Estimates, from a fitted model

compound | ML-estimated κ_L [W/(m K)]
vanadium iron osmium antimonide (VFe₀.₉₉₇₅Os₀.₀₅₂₅Sb) = 10.0
sodium holmium oxide (Na₂HoO) = 3.11
Os1 S1 Se1 = 18.7
Cu₀.₀₀₂Ag₀.₀₀₈Bi₂TeSe₂ = 0.80
S3 Sb1 Si1 = 2.00
Nb₀.₈CoSb₀.₉₄As₀.₀₆ = 3.94
europium iron calcium antimonide (Eu₀.₉₆Fe₃.₈₅Ca₀.₁₅Sb₁₁.₉₄) (Im3̄) = 1.55
CaGe2Se5 = 0.83
scandium tin telluride (ScSnTe₃) = 1.37
CoSi₀.₈Ge₀.₂ = 6.5
copper mercury telluride (CuHg₃Te₃) = 0.441
Ge2 P2 Zr5 = 7.1
Ta0.7776Fe0.0324CoSb = 2.72
IrSbSi (P21/c) = 13.9
europium strontium iron antimonide (Eu₀.₈₆₄Sr₀.₀₉₆Fe₄Sb₁₁.₉₄) (Im3̄) = 1.58
Ca(CdN)2 = 5.3
CuIn0.8Al0.2Te2 = 3.63
Ta0.81CoSb0.95As0.05 = 3.00
Ge1 Sb1 Te3 = 0.75
indium bismuth telluride (InBi₄Te₇) = 0.64
Ge2 Sn1 Te4 = 0.73
rubidium chromium selenide (RbCrSe₂) = 2.49
Tb₀.₄₃Y₀.₅₇In₅Rh intermetallic = 2.51
lutetium gold antimonide (LuAuSb) = 2.71